AlCu$_{2}$Pd$_{3}$ (space group No. 65) | ML-r2SCAN | Drude plasma frequency: 5.59 eV
InTi4N3 (space group P63/mmc) | ML-r2SCAN | Drude plasma frequency: 1.75 eV
Mn$_{3}$BiCu$_{4}$ (space group No. 221) | ML-r2SCAN | Drude plasma frequency: 5.20 eV
UAsI (space group No. 129) | ML-r2SCAN+rVV10 | Drude plasma frequency: 2.00 eV
AuZr$_{3}$N (space group No. 63) | ML-r2SCAN | Drude plasma frequency: 3.19 eV
GaRuNiMg (space group No. 163) | ML-r2SCAN | Drude plasma frequency: 4.62 eV
GaSc$_{2}$Dy$_{3}$LaTe$_{9}$ (space group No. 1) | ML-r2SCAN | Drude plasma frequency: 1.60 eV
MgPd3Ga3 (space group R-3) | ML-r2SCAN | intraband plasma energy at the r2SCAN level: 4.45 eV
La10Y5Si6Ge3 (space group Pmmm) | ML-r2SCAN | Drude plasma frequency: 1.51 eV
GaIn$_{2}$VBa$_{6}$O$_{7}$ (space group No. 150) | ML-r2SCAN | Drude plasma frequency: 1.44 eV
SnPd$_{2}$BaP (space group No. 129) | ML-r2SCAN | Drude plasma frequency: 4.34 eV
Fe4NiRh5 (space group R3m) | ML-r2SCAN | Drude plasma frequency: 4.92 eV